Within ML-r2SCAN, hexagonal Al₃Zr₄Zn (P6₃/mmc) is found to have a ρ·λ of 19.2 ×10⁻¹⁶ Ω m².
Within ML-r2SCAN, cubic AlAgLaCa (F4̄3m) is found to have a ρ·λ of 16.0 ×10⁻¹⁶ Ω m².
PtAl6Ge2 (Ibam) was studied in ML-r2SCAN, where its ρ·λ equals 21.5 ×10⁻¹⁶ Ω m².
Within ML-r2SCAN, Tm2NiSn6 (Cmmm) is found to have a ρ·λ of 19.3 ×10⁻¹⁶ Ω m².
YbIrSi (Pnma) was studied in ML-r2SCAN, where its ρ·λ equals 23.4 ×10⁻¹⁶ Ω m².
Ti5LiGa3 (P63/mcm) was studied in ML-r2SCAN, where its ρ·λ equals 26.4 ×10⁻¹⁶ Ω m².
triclinic SnCr₅V₂B₂ (P1) was studied in ML-r2SCAN, where its ρ·λ equals 42.6 ×10⁻¹⁶ Ω m².
monoclinic AuPtBa₂ (P2₁/m) was studied in ML-r2SCAN, where its ρ·λ equals 20.8 ×10⁻¹⁶ Ω m².
Within ML-r2SCAN, tetragonal IrMnBaGe₂ (I4̄m2) is found to have a ρ·λ of 28.0 ×10⁻¹⁶ Ω m².
tetragonal NNiPt₂ (I4/mmm) was studied in ML-r2SCAN, where its ρ·λ equals 11.7 ×10⁻¹⁶ Ω m².
tetragonal AuNi₁₈Ga₃Pr₂ (I4₁/amd) was studied in ML-r2SCAN, where its ρ·λ equals 18.1 ×10⁻¹⁶ Ω m².
Within ML-r2SCAN, tetragonal Co₄Sc₅Zr₅Mg₄La₂ (P4/mmm) is found to have a ρ·λ of 24.8 ×10⁻¹⁶ Ω m².
Within ML-r2SCAN, monoclinic Re₂Mg₃Si₄ (C2/c) is found to have a ρ·λ of 33.2 ×10⁻¹⁶ Ω m².
Within ML-r2SCAN, orthorhombic SnPb₂Ba₂ (Cmmm) is found to have a ρ·λ of 29.1 ×10⁻¹⁶ Ω m².
Within ML-r2SCAN, orthorhombic CoIrB (Pnma) is found to have a ρ·λ of 14.3 ×10⁻¹⁶ Ω m².
monoclinic PdIrLa₃ (C2/m) was studied in ML-r2SCAN, where its ρ·λ equals 26.8 ×10⁻¹⁶ Ω m².
tetragonal La₂GeGa₇ (P4mm) was studied in ML-r2SCAN, where its ρ·λ equals 19.3 ×10⁻¹⁶ Ω m².
Within ML-r2SCAN, orthorhombic W₂P (Pbcn) is found to have a ρ·λ of 16.0 ×10⁻¹⁶ Ω m².
orthorhombic RuTiGe (Ima2) was studied in ML-r2SCAN, where its ρ·λ equals 45.5 ×10⁻¹⁶ Ω m².
Within ML-r2SCAN, hexagonal GaIrNb (P6̄2m) is found to have a ρ·λ of 20.3 ×10⁻¹⁶ Ω m².
orthorhombic Ga₉Mg₂Sr₃ (Immm) was studied in ML-r2SCAN, where its ρ·λ equals 21.1 ×10⁻¹⁶ Ω m².
Within ML-r2SCAN, Cr8FeRh3 (P4/mmm) is found to have a ρ·λ of 16.9 ×10⁻¹⁶ Ω m².
Within ML-r2SCAN, monoclinic IrRhSr₂ (Cm) is found to have a ρ·λ of 23.1 ×10⁻¹⁶ Ω m².
tetragonal Au₅Pd₁₀Al₈Ta₃La₂ (P4̄m2) was studied in ML-r2SCAN, where its ρ·λ equals 22.7 ×10⁻¹⁶ Ω m².